bilayer of LiF(H2O)2 by ML-r2SCAN+rVV10 (remark: this method failed a lab check) → work of adhesion 0.573 J/m^2
C13H10ClNO (#2) by ML-r2SCAN meta-GGA (remark: without LO-TO splitting) → highest-frequency Γ mode without LO–TO splitting 3119 cm⁻¹
C22H18Cu4I4N4S2 (P-1) by ML-HSE06 hybrid DFT → estimated band gap 2.07 eV
amorphous Zr0.53Hf0.25La0.22O1.89 by ML-r2SCAN+rVV10 (remark: a learned potential made the glass) → formation energy per atom -3.72 eV per atom
Ca3WO6(10-1) [P2_1/c] with a Mg2Ge(110) [Fm-3m] overlayer by ML-r2SCAN+rVV10 (remark: this method failed a lab check) → interfacial work of separation 1.56 J/m^2
Al0.25Ga0.75As0.6875Sb0.3125/In0.1875Al0.3125Ga0.5As on InP(001) by ML-HSE06 with spin–orbit coupling (remark: this method failed a lab check) → CBO (In0.1875Al0.3125Ga0.5As relative to Al0.25Ga0.75As0.6875Sb0.3125) -0.12 eV
AlAs/InxAl1−xAs (x = 0.0625) interface, pseudomorphic on GaSb(001) by ML-HSE06 with spin–orbit coupling (remark: this method failed a lab check) → VBO (AlAs relative to In0.0625Al0.9375As) -0.02 eV
ZnS1−xTex (x = 0.375)/GaAs1−xPx (x = 0.4375) interface, pseudomorphic on ZnSe(001) by ML-HSE06 with spin–orbit coupling (remark: this method failed a lab check) → VBO (ZnS0.625Te0.375 relative to GaAs0.5625P0.4375) -0.31 eV